README: all listed values are machine-learned estimates of what the stated method would give and should not be cited as calculations or measurements. Some random noise has been added.

[estimated DFT (r2SCAN)] The work of adhesion (energy per area to part the interface into relaxed surfaces, leaving the impurity where the energy is lower) for an overlayer of Pt(111) on ZrO2(001) (baddeleyite type) with a sheet density of 2.8e14 F atoms per cm² at the buried interface (remark: not checked against measurements) is 1.4 J m-2.
For a system consisting of the Ca<sub>Si</sub>-La<sub>Si</sub> associate in 3C-silicon carbide, the estimated hybrid DFT (HSE06) complex binding energy (isolated defects minus complex) for neutral defects is 0.3 eV.
Within estimated hybrid DFT (HSE06), the E_b for neutral defects (positive = bound) for a complex of P at a substitutional site and the W interstitial in Si-I comes to about 0.2 eV.
Question: For an extra Cu atom between lattice sites at an interface site in the TiAl2/Si(001) stack (remark: an idealized interface), what is the segregation energy (energy change on moving the dopant from inside the semiconductor to its most stable interface site) in estimated DFT (r2SCAN)? Answer: -1.14 eV.
The estimated r2SCAN+rVV10 relaxed separation work for the Sn(100)/V-terminated 211 MAX-type V2AlC(0001) boundary decorated with a sheet density of 5.2e14 N atoms per cm² (remark: this method has passed no lab check, and failed one on pairs that react) is 1.7 J m-2.
Here the interstitial detachment energy (cost of moving the added interstitial far from the cluster, all species neutral) for the complex formed when an extra O atom between lattice sites joins the dopant-decorated vacancy P2V in Si is given by estimated hybrid DFT (HSE06) as 2.69 eV.
[estimated hybrid DFT (HSE06)] The E_bind (energy cost of separating the pair) for neutral defects for Cu_Sc-Nb_i in cubic scandia (Ia-3) is 6.1 eV.
